{"formula": "49.3Al₂O₃·37.3SiO₂·13.4TiO₂ glass", "xc": "ML-HSE06", "remark": "a learned potential made the glass", "estimated band gap Eg including band-tail states [eV]": 4.53}